Compound	Theory	Remark	Density [g/cm^3]
amorphous Al78Ge22 oxynitride with 40% N	ML-r2SCAN+rVV10	a learned potential made the glass	3.6
Ti0.57Ga0.43Ox glass	ML-r2SCAN+rVV10	a learned potential made the glass	4.4
Ba0.45Si0.38Nb0.17Ox glass	ML-r2SCAN+rVV10	a learned potential made the glass	4.4
Al0.58Ti0.21Hf0.12La0.09Ox glass	ML-r2SCAN+rVV10	a learned potential made the glass	4.6
Si0.53Nb0.27Al0.14B0.06Ox glass	ML-r2SCAN+rVV10	a learned potential made the glass	2.8
titanium zirconium oxide glass (Zr/(Ti+Zr) = 0.08)	ML-r2SCAN+rVV10	a learned potential made the glass	4.1
amorphous Si40Al23Y21Ti16 oxide	ML-r2SCAN+rVV10	a learned potential made the glass	3.4
HfZrYOx glass (Hf:Zr:Y = 82:9:9)	ML-r2SCAN+rVV10	a learned potential made the glass	8.8